Machine-learning estimates for real and hypothetical materials (not calculations)

With ML-DFT-r2SCAN, we obtain for a single Bi ↔ Mg site swap in Bi3 La1 Mg3 (R-3) (charge: 0) an energy cost of swapping two nearby atoms of 3.44 eV.
Calculations on Ga and Pd on each other's sites in LaPd5Ga7 (Imm2) (charge: 0) with ML-DFT-r2SCAN yield an energy cost of swapping two nearby atoms of 0.73 eV.
Calculations on Mg and Pb on each other's sites in Mg2NiPb (P63/mmc) (charge: 0) with ML-DFT-r2SCAN yield an energy cost of swapping two nearby atoms of 0.93 eV.
Calculations on a single S ↔ Zr site swap in S3 Zr2 (R-3) (charge: 0) with ML-r²SCAN+rVV10 yield an energy cost of swapping two nearby atoms of 7.10 eV.
Calculations on Ru and Co on each other's sites in CoCr2RuAl2 (P4mm) (charge: 0) with ML-DFT-r2SCAN yield an energy cost of swapping two nearby atoms of -0.14 eV.
With ML-DFT-r2SCAN, we obtain for V and Sn on each other's sites in VSn2 (P6222) (charge: 0) an energy cost of swapping two nearby atoms of 2.27 eV.
With ML-DFT-r2SCAN, we obtain for a single Co ↔ Fe site swap in Co1 Fe1 Rh4 Se8 (F-43m) (charge: 0) an energy cost of swapping two nearby atoms of 0.11 eV.
With ML-DFT-r2SCAN, we obtain for a single Ru ↔ Ni site swap in Ni1 Ru1 (P2₁3) (charge: 0) an energy cost of swapping two nearby atoms of 0.22 eV.